Surrogate-model predictions

At the ML-predicted r²SCAN+rVV10 level, Fm-3m MgO(100) on F-43m NbRuSb(100) shows an interface separation energy of 1 J m⁻².
At the ML-predicted r²SCAN+rVV10 level, Pnma NiGe(001) on P63/mmc Pt2Si3(0001) shows an interface separation energy of 2.3 J m⁻².
According to ML-predicted r²SCAN+rVV10, orthorhombic potassium aurate (010) covered by CsCl-type SmRh (110) (remark: this method failed a lab check: work of separation) has an interface separation energy of 0.9 J m⁻².
According to ML-predicted r²SCAN+rVV10, hexagonal zinc (0001) covered by fcc cobalt (111) has an interface separation energy of 3 J m⁻².
According to ML-predicted r²SCAN+rVV10, fcc gold (110) covered by monoclinic Nb6C5 (021) has an interface separation energy of 2.8 J m⁻².
According to ML-predicted r²SCAN+rVV10, hexagonal Al5C3N (0001) covered by tetragonal NbPd3 (112) (remark: this method failed a lab check: work of separation) has an interface separation energy of 2 J m⁻².
At the ML-predicted r²SCAN+rVV10 level, Pm-3m Cu3Au(111) on P6/mmm SrPd5(10-10) shows an interface separation energy of 3.2 J m⁻².
According to ML-predicted r²SCAN+rVV10, B2 TbMg (100) covered by hexagonal titanium (10-10) has an interface separation energy of 2.8 J m⁻².
At the ML-predicted r²SCAN+rVV10 level, body-centered tetragonal indium (001) covered by trigonal silicon ditelluride (0001) shows an interface separation energy of 0.7 J m⁻².
According to ML-predicted r²SCAN+rVV10, hcp osmium (10-11) covered by tetragonal tantalum arsenide (103) has an interface separation energy of 3.8 J m⁻².
At the ML-predicted r²SCAN+rVV10 level, nickel monoaluminide (110) on a MnP-structured platinum silicide (210) substrate (remark: this method has passed no lab check, and failed one on pairs that react) shows a work of interfacial separation per unit area of 2.5 J m⁻².
At the ML-predicted r²SCAN+rVV10 level, Pm-3m YMg(110) on Fd-3m Si(110) (remark: this method failed a lab check: work of separation) shows an interface separation energy of 3.1 J m⁻².